Estimated by a model fitted to DFT

4H-SiC (P63mc), nearest-neighbor pair of a Si vacancy and Re replacing a C atom / surrogate HSE06 / association energy for Re_C(+2) + v_Si(-1) → Re_C–v_Si(+1): 5.69 eV
rhombohedral LaAlO3 (R-3c), one Cl atom in an interstitial position with one Y atom in place of a host La atom as its nearest neighbour / ML-estimated HSE06 / binding energy, neutral complex from neutral partners: 0.29 eV
alpha-Al2O3, Sr on the Al sublattice in the first coordination shell of Ga at a site normally held by Al / ML-HSE06 / E_B (neutral): 0.15 eV
C (Fd-3m), Be on C's site next to interstitial Li / ML-HSE06 / binding energy for Be_C(-2) + Li_i(+1) → Be_C–Li_i(-1): 3.87 eV